Learned estimates of DFT results for real and hypothetical materials (not first-principles results)

We ran ML-r²SCAN on crystalline Ta3MoN4 on amorphous HfO2 (remark: a learned potential made the glass) and found that its unrelaxed work of separation is 1.3 J m-2.
When crystalline TaN deposited on ZrO2, with 7 interfacial O atoms per nm² is calculated with ML-r²SCAN (remark: a learned potential made the glass), the unrelaxed work of separation is 3.9 J m-2.
When largely disordered Cd on amorphous HfO2 is calculated with ML-r²SCAN (remark: a learned potential made the glass), the unrelaxed work of separation is 0.5 J m-2.
We ran ML-r²SCAN on BeMn deposited on Al2O3 (remark: a learned potential made the glass) and found that its unrelaxed work of separation is 2.3 J m-2.
When BiTi deposited on HfSiO4 is calculated with ML-r²SCAN (remark: a learned potential made the glass), the unrelaxed work of separation is 0.4 J m-2.
When largely disordered AlY deposited on ZrO2 is calculated with ML-r²SCAN (remark: a learned potential made the glass), the unrelaxed work of separation is 3.9 J m-2.
When crystalline Ti3ReC4 deposited on HfO2 is calculated with ML-r²SCAN (remark: a learned potential made the glass), the unrelaxed work of separation is 1.5 J m-2.
When TiZr on amorphous ZrO2 is calculated with ML-r²SCAN (remark: a learned potential made the glass), the unrelaxed work of separation is 4.5 J m-2.
When InTa on amorphous ZrO2 with 4.5 O/nm² between them is calculated with ML-r²SCAN (remark: a learned potential made the glass), the unrelaxed work of separation is 2.5 J m-2.
When SnZr deposited on HfO2 is calculated with ML-r²SCAN (remark: a learned potential made the glass), the unrelaxed work of separation is 1.6 J m-2.
When SnHf on amorphous HfO2 is calculated with ML-r²SCAN (remark: a learned potential made the glass), the unrelaxed work of separation is 1.8 J m-2.
We ran ML-r²SCAN on largely disordered PbTa on amorphous ZrO2 with 2 O/nm² between them (remark: a learned potential made the glass) and found that its unrelaxed work of separation is 2.1 J m-2.